Machine-learning estimates, not calculations

ML-HSE06 predicts that a nearest-neighbor pair of interstitial Mn and Zr substituting for Hf in monoclinic HfO2 has a fixed-charge binding energy for Zr_Hf(0) + Mn_i(+3) → Zr_Hf–Mn_i(+3) of 0.1 eV.
surrogate HSE06 gives the Ni_i defect adjacent to substitutional Al on the Si site in zinc-blende SiC a binding energy (Fermi level at the valence band's top) of 1 eV.